Estimated by a model fitted to DFT

α-quartz SiO2 in P3221, Y occupying one Si site paired with one Be atom in an interstitial position at nearest-neighbour distance; ML-HSE06 (remark: shallow levels aren't counted); E(+1/-1) − E_VBM 6.23 eV
4H-SiC, Cl substituting for C in the first coordination shell of Br at a site normally held by C; surrogate HSE06 (remark: shallow levels aren't counted); transition level above valence band (0/-1) 3.03 eV
InGaZnO4 in P2/m, Re on Ga's site next to Zr on Zn's site, an ordered alloy; surrogate HSE06 (remark: shallow levels aren't counted); transition level above valence band (+2/+1) 2.97 eV
m-HfO2, C dopant on an O site complexed with vanadium at an interstitial site; ML-estimated DFT-HSE06 (remark: shallow levels aren't counted); transition level above valence band (-1/-2) 5 eV
wurtzite GaN, N_i interstitial beside a tin atom occupying a gallium site; surrogate HSE06 (remark: shallow levels aren't counted); (+1/0) level measured from the valence band maximum 1.79 eV
Si2N2O in Cmc21, Sn replacing a Si atom beside substitutional F on the O sublattice; ML-estimated HSE06 (remark: shallow levels aren't counted); thermodynamic charge transition level (+1/-1) from the valence band 3.08 eV
HfZrO4 in Pc, 1NN complex of Li occupying one Zr site with the As-on-Zr substitution, an ordered alloy; surrogate HSE06 (remark: shallow levels aren't counted); energy of the -4/-6 transition above the valence band top 5.16 eV
zircon-type HfSiO4, nearest-neighbor pair of a Si vacancy and Sb substituting for Hf; surrogate HSE06 (remark: shallow levels aren't counted); E(+1/0) − E_VBM 1.78 eV
monoclinic ZrO2, Ga on the Zr sublattice as a nearest neighbour of the Cu_i defect; surrogate HSE06 (remark: shallow levels aren't counted); ε(+2/+1) − E_V 0.73 eV
corundum (Al2O3), C on Al's site next to Sn on Al's site; ML-HSE06 (remark: shallow levels aren't counted); location of ε(+1/0) above the valence band edge 4.43 eV
diamond (C), N_i defect in the first coordination shell of B occupying one C site; ML-estimated HSE06 (remark: shallow levels aren't counted); (0/-1) level measured from the valence band maximum 3.06 eV
wurtzite ZnO in P63mc, Si substituting for O paired with a Zr_Zn substitution; ML-estimated HSE06 (remark: shallow levels aren't counted); +4/+2 level, VBM-referenced 0.23 eV
2H-WSe2 in P63/mmc, Ga substituting for W paired with a Li_W substitution; ML-HSE06 (remark: shallow levels aren't counted); location of ε(0/-1) above the valence band edge 0.42 eV
α-Ge, substitutional Te on the Ge sublattice beside S substituting for Ge; estimated HSE06 (remark: shallow levels aren't counted); transition level for +2/0 relative to the VBM 0.65 eV
beta-Ga2O3 in C2/m, B_Ga-Mo_Ga complex; ML-predicted HSE06 (remark: shallow levels aren't counted); +3/+2 thermodynamic level (from VBM) 1.48 eV
2H-MoS2 in P63/mmc, Cl on S's site next to O on S's site; ML-estimated HSE06 (remark: shallow levels aren't counted); +1/0 charge-state transition energy above the VBM 0.88 eV